Learned estimates of DFT results (not simulated directly):

FeAlZn6 (space group P4/mmm) | ML-DFT-r2SCAN | bulk modulus 104 GPa
Ge2OBr2 (space group Cmc21) | ML-r²SCAN+rVV10 | bulk modulus 19 GPa
Y2ZrCo2 (space group P4/mbm) | ML-DFT-r2SCAN | bulk modulus 76 GPa
Zn3InGaCo2N5 (space group R3m) | ML-DFT-r2SCAN | bulk modulus 150 GPa
KHg2Br5 (space group P21/m) | ML-r²SCAN+rVV10 | bulk modulus 16 GPa
KBa15Cu8O24 (space group C2) | ML-r²SCAN+U | bulk modulus 86 GPa
Hf3TaGa3Co3Ir3 (space group F-43m) | ML-DFT-r2SCAN | bulk modulus 204 GPa
Y4PdAg3 (space group P4/mmm) | ML-DFT-r2SCAN | bulk modulus 78 GPa
SrLa11Ga (space group C2/m) | ML-DFT-r2SCAN | bulk modulus 23 GPa
Hf4Rh5In (space group P4/mmm) | ML-DFT (LDA) | bulk modulus 196 GPa
FeCd2Be (space group Fm-3m) | ML-DFT-r2SCAN | bulk modulus 88 GPa
BaCd2AsP (space group P3m1) | ML-r²SCAN+rVV10 | bulk modulus 56 GPa
Lu2ZrO5 (space group C2/c) | ML-DFT-r2SCAN | bulk modulus 154 GPa
RbSm2CuS4 (space group Cmcm) | ML-DFT-r2SCAN | bulk modulus 56 GPa
Sr2Ni2Al (space group Fdd2) | ML-DFT-r2SCAN | bulk modulus 49 GPa
YIrGa3 (space group Pnma) | ML-DFT-r2SCAN | bulk modulus 114 GPa